Estimates for ideal, clean interfaces

## tetragonal Nb₃B₂(111) on a TiSi₂(001) (Cmcm) substrate
estimated r2SCAN+rVV10 results
W_sep: 4.2 J m⁻²